Machine-learning estimates for materials that may not exist.

Compound; Theory; Remark; Density [g/cm³]
amorphous Si0.7Al0.26Y0.04O0.537N0.876; ML-r2SCAN+rVV10; a learned potential made the glass; 3.05
amorphous Sc22Ge16Sb62; ML-r2SCAN+rVV10; a learned potential made the glass; 5.63
amorphous Ta0.59Hf0.36Si0.05O0.985N0.873; ML-r2SCAN+rVV10; a learned potential made the glass; 9.21
amorphous Ga44Zn42Si14 oxide; ML-r2SCAN+rVV10; a learned potential made the glass; 4.80
amorphous Si44Al44B12 oxynitride with 34% N; ML-r2SCAN+rVV10; a learned potential made the glass; 2.79
amorphous Zn85In15 oxide; ML-r2SCAN+rVV10; a learned potential made the glass; 5.80
amorphous As53Se47; ML-r2SCAN+rVV10; a learned potential made the glass; 4.47
amorphous Si88C5Ba4Cu3 oxynitride with 22% N; ML-r2SCAN+rVV10; a learned potential made the glass; 2.66
amorphous 51Bi2O3·49Na2O; ML-r2SCAN+rVV10; a learned potential made the glass; 6.34
amorphous Ga17Ge17Si30Te36; ML-r2SCAN+rVV10; a learned potential made the glass; 4.72
amorphous 65.7Al2O3·19.4La2O3·14.8SrO; ML-r2SCAN+rVV10; a learned potential made the glass; 4.06
amorphous Sn7Te66S27; ML-r2SCAN+rVV10; a learned potential made the glass; 5.10
amorphous Co73Nb10Fe3B14; ML-r2SCAN; a learned potential made the glass; 8.52
amorphous Sc6Si58Te36; ML-r2SCAN+rVV10; a learned potential made the glass; 3.85
amorphous Si0.77Al0.11B0.09Ca0.03O0.66N0.807; ML-r2SCAN+rVV10; a learned potential made the glass; 2.74
amorphous 56.2La2O3·28.1ZrO2·15.6TiO2; ML-r2SCAN+rVV10; a learned potential made the glass; 5.95